Surrogate-model predictions

Task: estimate the surrogate r2SCAN+rVV10 result for P-4m2 HgCdTe2(112) [zincblende (110)] on Pm-3m PbTiO3(110).
Answer: work of separation 0.4 J/m²

Task: estimate the surrogate r2SCAN+rVV10 result for In2Si2O7(010) (C2/m) on top of SnO2(100) (P42/mnm).
Answer: work of separation 1 J/m²

Q: What does surrogate r2SCAN+rVV10 give for MoTe2(001) (P21/m) on top of Pd3S(001) (Cmcm)?
A: The work of separation is 1.4 J/m².

Task: estimate the surrogate r2SCAN+rVV10 result for TaB2(0001) (P6/mmm) on top of CoSn2(101) (I4/mcm).
Answer: work of separation 3.5 J/m²

Task: estimate the surrogate r2SCAN+rVV10 result for Pnma CaZrO3(100) on Pbam Bi2Al4O9(010).
Answer: work of separation 0.6 J/m²

Task: estimate the surrogate r2SCAN+rVV10 result for ScN(100) (Fm-3m) on top of RbI(100) (Fm-3m).
Answer: work of separation 0.3 J/m²

Q: What does surrogate r2SCAN+rVV10 give for TbMg(110) (Pm-3m) on top of GaN(110) (F-43m) (remark: this method failed a lab check: work of separation)?
A: The work of separation is 2.7 J/m².

Task: estimate the surrogate r2SCAN+rVV10 result for ZnO(10-10) (P63mc) on top of MgI2(01-11) (P-3m1).
Answer: work of separation 0.9 J/m²